# Estimates from a network trained on simulations

ML-r2SCAN gives hexagonal Cs9Pt3In5 (P-6m2) a reflectance (dip in reflectance) of 25.8 %.